Formula & Symmetry & Theory & Cohesive energy E_c [eV atom⁻¹] \\
\hline
Cd5Al2Te8 & Im-3m, #229 & ML-r²SCAN+rVV10 & 2.67 \\